A fitted model's guesses for real and hypothetical materials

ML-r²SCAN gives Ge2ZnSi2O7 (#136) an electronic permittivity by r2SCAN of 3.3.
ML-r²SCAN+rVV10 gives Bi5Te3S2F5 (#16) a formation energy of -1.3 eV/atom.
ML-r²SCAN gives Ba2Pd3AuSn4 intermetallic (#115) a formation energy of -0.7 eV/atom.
ML-r²SCAN+rVV10 predicts that F-43m TiCoSb(110) on Pm-3m ScPt(110) (remark: this method failed a lab check) has a work of separation of 3.0 J/m².